Approximate values from a learned model (not simulated directly).

With ML-r2SCAN+rVV10, we obtain for C10H8V2O8 (space group P1) a hole mass of 20.5 m_e. Calculations on K5RbZn2O11 (space group P21/c) with ML-r2SCAN yield a hole mass of 15.0 m_e. With ML-r2SCAN, we obtain for NaSrLiPbS3 (space group P3m1) a hole mass of 1.19 m_e. Calculations on Rb2LaCrSe4 (space group P2/m) with ML-r2SCAN+rVV10 yield a hole mass of 1.01 m_e. With ML-r2SCAN, we obtain for K9Cu2Si12Pd (space group R-3) a hole mass of 1.97 m_e. With ML-r2SCAN, we obtain for NaB13C2 (space group Imma) a hole mass of 0.86 m_e. Calculations on CaZr(AsO4)2 (space group C2/m) with ML-r2SCAN yield a hole mass of 3.04 m_e. With ML-r2SCAN, we obtain for K5V3O10 (space group P21/c) a hole mass of 23.2 m_e. Calculations on PuHI2 (space group R3m) with ML-r2SCAN+rVV10 yield a hole mass of 12.3 m_e. Calculations on Cs2SnI6 double perovskite with ML-r2SCAN+rVV10 yield a hole mass of 1.08 m_e. With ML-r2SCAN+rVV10, we obtain for C6H9ClTe7Se (space group P-1) a hole mass of 1.26 m_e. Calculations on Li6Ca4U2Te3Se9 (space group P-1) with ML-r2SCAN yield a hole mass of 3.5 m_e. With ML-r2SCAN, we obtain for MgRuF6 (space group R-3) a hole mass of 20.2 m_e. Calculations on Ra2FeS3 (space group Immm) with ML-r2SCAN yield a hole mass of 2.78 m_e. Calculations on LiF5 (space group C2/c) with ML-r2SCAN+rVV10 yield a hole mass of 5.4 m_e. With ML-r2SCAN+rVV10, we obtain for Sr3Ca3As4P2 (space group P-62m) a hole mass of 0.59 m_e. With ML-r2SCAN+U, we obtain for Y2RuO5 (space group Pnma) a hole mass of 4.4 m_e. Calculations on Nd2MgZrO6 (space group P21/c) with ML-r2SCAN yield a hole mass of 3.09 m_e. Calculations on CaHf4O9 (space group I-4) with ML-r2SCAN yield a hole mass of 3.5 m_e. With ML-r2SCAN+rVV10, we obtain for Al4In2Ga3Bi3Se18 (space group C2/c) a hole mass of 2.46 m_e. Calculations on LiScSb2P6 (space group R3) with ML-r2SCAN+rVV10 yield a hole mass of 0.75 m_e. With ML-r2SCAN, we obtain for Ba3Na3YEr2S9 (space group Cmcm) a hole mass of 1.10 m_e. Calculations on Cs3RbHfO4 (space group Ima2) with ML-r2SCAN+rVV10 yield a hole mass of 4.2 m_e. Calculations on La3Si2O8F (space group C2/c) with ML-r2SCAN yield a hole mass of 5.0 m_e.